Machine-learning estimates for materials that may not exist (not calculations):

ML-rev-vdW-DF2 run on Si(CN2)2 [P-4n2, no. 118] finished: formation energy = -0.21 eV per atom
ML-HSE06 on a learned potential's paths run on Zn2(TeO3)F2 [Pccn, no. 56], Zn vacancy hopping, ion charge: 2, path: the easiest finished: migration barrier = 0.80 eV
ML-r2SCAN with HSE06's shift run on a-(TeO2)0.6(HfO2)0.21(ZnO)0.19 (remark: a learned potential made the glass; this method failed a lab check) finished: predicted Tauc gap = 3.79 eV
ML-r2SCAN run on CuZn2BP4 [Pmn21, no. 31] finished: predicted band gap = 0.52 eV
ML-r2SCAN run on PrSm3Te2O12 [R-3m, no. 166], at a temperature of 300 K finished: isotopically pure lattice thermal conductivity = 4.1 W/(m K)
ML-HSE06 + spin-orbit coupling run on junction between AlxGa1−xAs (x = 0.875) and ZnSe on GaAs(001) (remark: this method failed a lab check) finished: electron barrier from the first layer into the second = -0.19 eV
ML-r2SCAN run on Ba2TiO3F2 [P4/nmm, no. 129] (remark: without LO-TO splitting) finished: highest zone-center phonon frequency = 764 cm⁻¹
ML-r2SCAN run on Co2Ge3(11-1) [C2/c, no. 15] finished: surface energy = 1.15 J/m²
ML-r2SCAN run on CeThO4 [P4/mmm] (remark: without LO-TO splitting) finished: highest zone-center phonon frequency = 523 cm⁻¹
ML-HSE06 run on ordered In0.5Al0.5N [Pmc21, no. 26], Zr_In (remark: further charges may be stable) finished: transition level above valence band (0/-1) = 2.97 eV
ML-PBE0 run on CuBe4O5 [P42/mmc] finished: formation energy = -2.42 eV per atom
ML-HSE06 run on baghdadite (Ca3ZrSi2O9), N_O (remark: further charges may be stable) finished: transition level above valence band (0/-1) = 2.14 eV
ML-r2SCAN run on CsLu2Cu2Mo2O12 [P21, no. 4] finished: hole mass = 11.9 m_e
ML-r2SCAN with HSE06 band edges run on HfCr2O8 [C2/c, no. 15], v_O, defect formation energy minimized over growth conditions (remark: further charges may be stable) finished: formation energy with Fermi level in mid gap = 0.51 eV
ML-r2SCAN run on double perovskite NiMnIn2O6(111) finished: ionization potential = 6.27 eV
ML-r2SCAN+rVV10 with HSE06 band edges run on monolayer h-BN on Co(0001) (remark: this method failed a lab check) finished: electron barrier = 2.11 eV